Machine-learning estimates, not calculations

zinc blende indium phosphide, Be atom occupying an In lattice site adjacent to a Si atom occupying a P lattice site | ML-estimated hybrid DFT (HSE06) | binding energy (positive if they attract) (between neutral defects): 0.35 eV